material=Co2B2S0.25O4.75, property=ML-estimated highest phonon frequency, value=1283 wavenumbers

The ML-estimated highest phonon frequency of LuP0.08Mo0.92O4, for what it's worth, is 898 cm⁻¹.

% Ag3AsO3: ML-estimated highest phonon frequency = 683 cm⁻¹

As for F3As, its ML-estimated highest phonon frequency is 680 cm⁻¹.

The ML-estimated highest phonon frequency of KCoS2O8 lies near 1175 cm⁻¹.